Properties predicted by machine learning:

MgSe (#194) by ML-r2SCAN -> static dielectric constant κ 15
(11-20)-oriented Na<sub>3</sub>GaP<sub>3</sub>N<sub>7</sub> surface (#186) by ML-r2SCAN -> E<sub>vac</sub> − E<sub>VBM</sub> 3.8 eV
Ba<sub>0.5</sub>Sr<sub>0.5</sub>Ti<sub>0.5</sub>Ge<sub>0.5</sub>O<sub>3</sub>/BaTiO<sub>3</sub> heterojunction, strained to SrTiO<sub>3</sub> (001) by an ML model of a dielectric-dependent hybrid with spin–orbit coupling (remark: this method failed a lab check) -> VBO (first layer − the second layer) -0.2 eV
Ba<sub>4</sub>Y<sub>4</sub>Al<sub>21</sub>In<sub>3</sub> (#25) by ML-r2SCAN -> enthalpy of formation -0.4 eV/atom